Surrogate-model predictions

{"compound": "P-3m1 ZrTe2(0001) on Fm-3m ThO2(111)", "method": "estimated r2SCAN+rVV10", "remark": "this method failed a lab check: work of separation", "interface separation energy [J/m2]": 0.58}
{"compound": "P-62m Pd2Si (0001)/Pmmn Cu3Sn (100) stack", "method": "estimated r2SCAN+rVV10", "interface separation energy [J/m2]": 2.54}
{"compound": "C2/m NbTe2(20-1) on Fd-3m Si(100)", "method": "estimated r2SCAN+rVV10", "remark": "this method failed a lab check: work of separation", "interface separation energy [J/m2]": 0.86}
{"compound": "Pm-3m CuAu3 (111)/Pm-3m RuAl (111) stack", "method": "estimated r2SCAN+rVV10", "interface separation energy [J/m2]": 3.28}
{"compound": "P6422 TaSi2 (0001)/Pnma BaCu2Se2 (001) stack", "method": "estimated r2SCAN+rVV10", "remark": "this method failed a lab check: work of separation", "interface separation energy [J/m2]": 2.26}
{"compound": "I41md NbAs(001) on C2/c BiVO4(010)", "method": "estimated r2SCAN+rVV10", "remark": "this method failed a lab check: work of separation", "interface separation energy [J/m2]": 2.32}
{"compound": "Fm-3m ThN(100) on Fd-3m Bi2Ru2O7(100)", "method": "estimated r2SCAN+rVV10", "interface separation energy [J/m2]": 4.8}
{"compound": "Cmcm ZrSi(010) on Cmcm LaRh(001)", "method": "estimated r2SCAN+rVV10", "interface separation energy [J/m2]": 2.53}
{"compound": "P-62m SrP (10-10)/Fd-3m Mg2GeO4 (110) stack", "method": "estimated r2SCAN+rVV10", "interface separation energy [J/m2]": 2.45}
{"compound": "P63/mmc Ti2GaC (0001)/I4/mcm Mo2B (001) stack", "method": "estimated r2SCAN+rVV10", "interface separation energy [J/m2]": 4.9}
{"compound": "I41/amd Sn(100) on F-43m ZnTe(110)", "method": "estimated r2SCAN+rVV10", "remark": "this method failed a lab check: work of separation", "interface separation energy [J/m2]": 0.43}
{"compound": "Pm-3m ThTe (110)/Fd-3m CoAl2O4 (110) stack", "method": "estimated r2SCAN+rVV10", "remark": "this method failed a lab check: work of separation", "interface separation energy [J/m2]": 2.03}